Estimates for ideal, clean interfaces

ML-r²SCAN+rVV10 predicts that Cu(111) on an Al-terminated Ti3AlC2(0001) substrate (remark: this method has passed no lab check, and failed one on pairs that react) has a work of separation of 3.21 J/m².

ML-r²SCAN+rVV10 gives P21/m Pt6Si5(001) on Fm-3m NdSe(100) a work of separation of 2.09 J/m².

ML-r²SCAN+rVV10 gives P63/mmc Ti(0001) on Fm-3m HoTe(100) a work of separation of 2.14 J/m².

ML-r²SCAN+rVV10 gives Fm-3m La(100) on P-3c1 Mg4Nb2O9(0001) (remark: this method failed a lab check: work of separation) a work of separation of 1.28 J/m².

ML-r²SCAN+rVV10 predicts that hexagonal Er(0001)/cubic BeSe(110) (remark: this method failed a lab check: work of separation) has a work of separation of 1.58 J/m².

ML-r²SCAN+rVV10 predicts that orthorhombic Au2O3(010)/rhombohedral LiCoO2(0001) has a work of separation of 1.79 J/m².

ML-r²SCAN+rVV10 gives hexagonal Nb3S4(11-20)/rhombohedral YOF(0001) (remark: this method failed a lab check: work of separation) a work of separation of 0.46 J/m².

ML-r²SCAN+rVV10 predicts that rhombohedral NiS(11-20)/rhombohedral Ti5Al2C3(0001) has a work of separation of 4.27 J/m².

ML-r²SCAN+rVV10 gives P-3m1 Ta2C(0001) on Pm-3m Fe4N(100) a work of separation of 5.3 J/m².

ML-r²SCAN+rVV10 predicts that cubic LaRh2(111)/orthorhombic Ag3Sn(100) has a work of separation of 2.15 J/m².

ML-r²SCAN+rVV10 gives CuPd(110) on a MgF2(100) substrate (remark: this method failed a lab check: a work of adhesion's change between two substrates) a work of separation of 0.42 J/m².

ML-r²SCAN+rVV10 gives orthorhombic SrSn(010)/cubic V(100) a work of separation of 1.35 J/m².